The following values are all machine-learning estimates of the named functional's results, rather than calculations or measurements. Some random noise has been added.

Here the work of separation (relaxed, with the impurity staying on whichever surface gives the lower energy) for the Ir(001)/rhombohedral perovskite-type LaAlO₃(112̄0) interface after the addition of oxygen at a dose of 1.2e15 cm^-2 (remark: this method failed a lab check: a work of adhesion's change between two substrates) is given by estimated r2SCAN+rVV10 as about 1.1 J/m².
The estimated r2SCAN meta-GGA functional places the relaxed separation energy per unit area for Ir(111) on wolframite-type MgWO₄(010) with 8.0e14 carbon atoms per square centimetre trapped beneath the film (remark: not checked against measurements) at about 0.3 J/m².
According to estimated r2SCAN+rVV10, the relaxed work of separation for the Rh(111)/delafossite-type PdCoO₂(011̄2) stack with chlorine at a coverage of 0.42 ML between the layers (remark: this method has passed no lab check, and failed one on pairs that react) equals about 0.4 J/m².
The relaxed separation work (lower of the values for leaving the impurity on the film or on the substrate) obtained with estimated r2SCAN+rVV10 for CuPd(110) bonded to delafossite-type PtCoO₂(011̄2) with carbon at 3.9 atoms per nm² in between (remark: this method has passed no lab check, and failed one on pairs that react) is 2.1 J/m².
The relaxed work of separation (impurity left on the energetically preferred surface) that estimated r2SCAN+rVV10 assigns to Ti-ended Mn5Si3-type Ti₅Si₃(101̄1) covered first with 1.10 ML of aluminum and then with Na(110) (remark: this method has passed no lab check, and failed one on pairs that react) is 1.3 J/m².
For an interface holding chlorine at a dose of 1.3e15 cm^-2 between Au(111) and fluorite-type NiSi₂(110) (remark: this method has passed no lab check, and failed one on pairs that react), the interfacial work of separation (both surfaces relaxed, impurity retained by the one that binds it more strongly) expected from estimated r2SCAN+rVV10 is 1.04 J/m².
System: Ir(111) deposited over 3.0e14 atoms/cm² of carbon on ruthenium diboride-type RuB₂(110) (remark: this method has passed no lab check, and failed one on pairs that react); functional: estimated r2SCAN+rVV10; work of adhesion (energy per area to part the interface into relaxed surfaces, leaving the impurity where the energy is lower): 3.77 J/m².
The work of separation for a film of Ni(001) on SrO-ended cubic perovskite-type SrTiO₃(001) with nitrogen at 0.23 monolayer coverage at the interface (remark: this method failed a lab check: a work of adhesion's change between two substrates), according to estimated r2SCAN+rVV10, is 1.2 J/m².
What does estimated r2SCAN+rVV10 give for the impurity-modified work of separation of a layer of Ag(001) on a substrate of rock salt-type TiN(110) with 11.9 atoms of nitrogen per square nanometre sandwiched between them (remark: this method has passed no lab check, and failed one on pairs that react)? about 1.4 J/m².
The estimated r2SCAN meta-GGA functional places the relaxed interfacial work of separation for the Zn(0001)/TiSi₂(001) (C49 type) interface after the addition of 4.2e14 atoms/cm² of hydrogen (remark: not checked against measurements) at about 1.2 J/m².
For Cr(110) on matlockite-type LaOBr(001) with hydrogen at a coverage of 0.38 ML where the two meet (remark: this method failed a lab check: a work of adhesion's change between two substrates), the estimated r2SCAN+rVV10 relaxed work of separation is 0.44 J/m².
If estimated r2SCAN meta-GGA is used for Ni(111) in contact with ZrO₂(111) (baddeleyite type) across an interface containing phosphorus at 8.1 atoms per nm² (remark: not checked against measurements), the resulting relaxed work of adhesion is 0.1 J/m².
In this work, the interfacial work of separation for Ir(001) in contact with rock salt-type VN(110) across an interface containing 0.80 ML of carbon (remark: this method has passed no lab check, and failed one on pairs that react) at the estimated r2SCAN+rVV10 level is 3.1 J/m².
Entry for Zr-ended orthorhombic perovskite-type CaZrO₃(010) coated with Ru(0001), with chlorine at 1/2 monolayer coverage at the boundary (remark: not checked against measurements): estimated r2SCAN meta-GGA relaxed work of separation (impurity left on the energetically preferred surface) = 0.4 J/m².
The value we adopt for the estimated r2SCAN meta-GGA impurity-modified work of separation of an overlayer of W(110) on niobium monoxide-type NbO(110) with 6.0e14 atoms/cm² of boron at the buried interface (remark: not checked against measurements) is 3.9 J/m².
The predicted relaxed separation work (lower of the values for leaving the impurity on the film or on the substrate) for an overlayer of Sn(100) on rock salt-type KCl(001) with carbon impurities at 6.9e14 cm⁻² at the buried interface (remark: this method failed a lab check: a work of adhesion's change between two substrates), using estimated r2SCAN+rVV10, is 0.3 J/m².
